Rough figures, taken from calculations and perturbed at random

[approximate HSE06] polar orthorhombic HfO2 [Pca21], complex of Sr at a Hf site and Ta at a Hf site (remark: some electrons of Sr_Hf–Ta_Hf(-5) may be the host's own; Sr_Hf–Ta_Hf(-5) may not be converged; some electrons of Sr_Hf–Ta_Hf(-6) may be the host's own; Sr_Hf–Ta_Hf(-6) may not be converged): -5/-6 charge-state transition energy above the VBM = 5.9 eV